Machine-learning estimates, not calculations

crystal  method  remark  result
FeNi$_3$(100)/B(10-11) interface  ML-estimated r2SCAN+rVV10  this method failed a lab check: work of separation  work of interfacial separation 4.69 J m-2
I41/amd WB(112) on Fm-3m DyH2(111)  ML-estimated r2SCAN+rVV10  -  work of interfacial separation 2.71 J m-2
TiN(001) on top of B-ended TaB$_2$(0001) (aluminium diboride type)  ML-estimated r2SCAN+rVV10  this method has passed no lab check, and failed one on pairs that react  work of separation (WoS) 1.99 J m-2
TmIn$_3$(100)/W$_2$B(101) interface  ML-estimated r2SCAN+rVV10  -  work of interfacial separation 3.24 J m-2
CuPN$_2$(110)/CaSO$_4$(010) interface  ML-estimated r2SCAN+rVV10  -  work of interfacial separation 0.37 J m-2
Ir(001) on top of SnO$_2$(100) (rutile type)  ML-estimated r2SCAN+rVV10  this method failed a lab check: a work of adhesion's change between two substrates  work of separation (WoS) 2.39 J m-2
Al(110)/Hf$_5$Te$_4$(110) interface  ML-estimated r2SCAN+rVV10  -  work of interfacial separation 1.05 J m-2
TaB(010)/ScVO$_4$(100) interface  ML-estimated r2SCAN+rVV10  this method failed a lab check: work of separation  work of interfacial separation 2.77 J m-2
Ti$_2$GaC(10-10)/ScAuSn(110) interface  ML-estimated r2SCAN+rVV10  this method failed a lab check: work of separation  work of interfacial separation 1.82 J m-2
Fe(110) on top of MgWO$_4$(−111) (wolframite type)  ML-estimated r2SCAN+rVV10  this method failed a lab check: a work of adhesion's change between two substrates  work of separation (WoS) 1.56 J m-2
TmIn$_3$(100)/ZrB$_2$(0001) interface  ML-estimated r2SCAN+rVV10  -  work of interfacial separation 3.54 J m-2
Hf(0001) on top of ZnF$_2$(110) (rutile type)  ML-estimated r2SCAN+rVV10  this method failed a lab check: a work of adhesion's change between two substrates  work of separation (WoS) 1.94 J m-2
Co(0001) on CdF2(110) (fluorite structure)  ML-estimated r2SCAN+rVV10  this method failed a lab check: a work of adhesion's change between two substrates  work of separation (WoS) 1.14 J m-2
Pm-3m LiTl(100) on I41/amd TiO2(112)  ML-estimated r2SCAN+rVV10  this method failed a lab check: work of separation  work of interfacial separation 1.43 J m-2
Pnnm NiSb2(010) on Cmcm NbB(001)  ML-estimated r2SCAN+rVV10  -  work of interfacial separation 2.3 J m-2
CsPbF$_3$(100)/LiZnN(100) interface  ML-estimated r2SCAN+rVV10  -  work of interfacial separation 0.97 J m-2